## LiCrHfS4 (Imma), neutral Vac_S, S-rich
ML-DFT-r2SCAN results
E_form: 3.44 eV

## GaAs/AlxGa1−xP (x = 0.3125) heterojunction on a (110) Ge substrate
ML-HSE06 + spin-orbit coupling results
remark: this method failed a lab check
conduction-band edge of Al0.3125Ga0.6875P above that of GaAs: 0.10 eV

## ZnAlSbSe (R3m)
ML-r2SCAN+rVV10 results
isotope-pure κph at T = 300 K, averaged over directions (BTE, r2SCAN): 10.1 W m⁻¹ K⁻¹

## Cs7Na3Ce3Sn2F30 (C2/c)
ML-DFT-HSE06 results
predicted VBM–CBM gap: 4.52 eV

## CsAuCl3(112) [I4/mmm]/LaTaO4(100) [P2_1/c] interface
ML-r2SCAN+rVV10 results
remark: this method failed a lab check
W_sep: 0.43 J/m²

## RbNa2As (Pmmn)
ML-DFT-HSE06 results
electronic part of the relative permittivity (εel): 6.03

## MgF2(101) [P4_2/mnm]/Cu2S(102) [P4_32_12] interface
ML-r2SCAN+rVV10 results
remark: this method failed a lab check
W_sep: 0.43 J/m²

## Hf2Ga/AlN(000-1) Schottky junction
ML-DFT-r2SCAN results
interfacial energy per unit area (γ_int): 1.47 J/m²

## amorphous S78Al15Sc7 oxynitride with 33% N
an ML model of a learned potential results
density: 3.15 g/cm³

## GaBiF6 (R-3), (0001) facet, from the bulk band edges
ML-DFT-HSE06 results
VBM depth below vacuum: 9.05 eV

## amorphous 83SiO2–17MgO (mol%)
ML-r2SCAN with HSE06's shift results
remark: a learned potential made the glass; this method failed a lab check
predicted Tauc bandgap Eg: 6.79 eV

## Rb2PuBr4 (C2/m)
ML-DFT-HSE06 results
predicted VBM–CBM gap: 0.60 eV